Read every value below as a machine-learned estimate of what the stated method would give, not as a calculation or measurement. Some random noise has been added.

If you need the complex binding energy for neutral defects (positive means attraction) for the complex formed by silicon-site calcium and silicon-site molybdenum (Ca(Si)–Mo(Si)) in sinoite (disilicon dinitride oxide), ML-HSE06 gives about 3.0 eV.
Note on a S-on-Ge substitution next to an Al interstitial defect in zinc-blende SiGe (F-43m, ordered alloy): binding energy (neutral defects, positive means attraction) with ML-HSE06 is 2.23 eV.
Here the binding energy for neutral pair from neutral constituents (positive means attraction) for Vac$_{\mathrm{Ce}}$–La$_{\mathrm{Ce}}$ in ceria (CeO$_{2}$) (#225) is given by ML-HSE06 as -0.4 eV.
Turning to In(101) on ruthenium diboride-type RuB₂(210) with S impurities at 6.8e14 cm⁻² between them (remark: this method has passed no lab check, and failed one on pairs that react), the ML-r2SCAN+rVV10 relaxed separation work (lower of the values for leaving the impurity on the film or on the substrate) amounts to 0.78 J/m2.
With the ML-r2SCAN functional, the segregation energy (dopant energy at the best interface site minus that inside the semiconductor) for a single Ag interstitial in the interfacial region of Ga/Si(111) (remark: an idealized interface) works out to -2.02 eV.
